* Lu3Mo2AlSi2 (space group Cmcm): ML-r2SCAN meta-GGA cohesion energy 5.20 eV atom⁻¹
* Mg3Zr6Mn2Co7Mo2 (space group P4/mmm): ML-r2SCAN meta-GGA cohesion energy 4.63 eV atom⁻¹
* Ni2Fe2Rh5Hg3 (space group Pmm2): ML-r2SCAN meta-GGA cohesion energy 3.93 eV atom⁻¹
* ZrTaAl4 (space group F-43m): ML-r2SCAN meta-GGA cohesion energy 5.07 eV atom⁻¹
* Ga2BAu2CO12 (space group P-1): ML-r2SCAN meta-GGA cohesion energy 4.43 eV atom⁻¹
* Au14GaB (space group Amm2): ML-r2SCAN meta-GGA cohesion energy 3.53 eV atom⁻¹
* Y3ZnGa3P2 (space group P-62m): ML-r2SCAN meta-GGA cohesion energy 4.18 eV atom⁻¹
* Sr3CaOs2Au2O12 (space group P212121): ML-r2SCAN meta-GGA cohesion energy 5.02 eV atom⁻¹
* CoTi2Te4 (space group C2/m): ML-r2SCAN meta-GGA cohesion energy 3.92 eV atom⁻¹
* InCu6Bi (space group I4): ML-r2SCAN meta-GGA cohesion energy 3.36 eV atom⁻¹
* Au4AgCo2 (space group P-3m1): ML-r2SCAN meta-GGA cohesion energy 3.60 eV atom⁻¹
* CH5ClNO3PZn (space group P2_1/c): ML-r2SCAN+rVV10 cohesion energy 4.15 eV atom⁻¹
* NaInSnF6 (space group P4_2nm): ML-r2SCAN meta-GGA cohesion energy 4.02 eV atom⁻¹
* YAg4Bi (space group F-43m): ML-r2SCAN meta-GGA cohesion energy 3.12 eV atom⁻¹
* BaSiBO4F (space group P2_1/c): ML-r2SCAN meta-GGA cohesion energy 6.36 eV atom⁻¹
* CsRbP2Se2S2 (space group C2): ML-r2SCAN+rVV10 cohesion energy 3.32 eV atom⁻¹
* BaCu9Al4 (space group R-3m): ML-r2SCAN meta-GGA cohesion energy 3.83 eV atom⁻¹
* Ti4Nb3 (space group I4/m): ML-r2SCAN meta-GGA cohesion energy 5.36 eV atom⁻¹
* Fe5N (space group R-3m): ML-r2SCAN meta-GGA cohesion energy 4.71 eV atom⁻¹
* Zr3IrAg2 (space group P-3m1): ML-r2SCAN meta-GGA cohesion energy 5.32 eV atom⁻¹
* Ir7As5Te2S9 (space group P1): ML-r2SCAN+rVV10 cohesion energy 4.95 eV atom⁻¹
* K2PdSb (space group R3m): ML-r2SCAN+rVV10 cohesion energy 2.72 eV atom⁻¹
* Ba2P2Se6 (space group P21/c): ML-r2SCAN meta-GGA cohesion energy 3.80 eV atom⁻¹
* HfMo7Au4Si12 (space group P4/mmm): ML-r2SCAN meta-GGA cohesion energy 5.15 eV atom⁻¹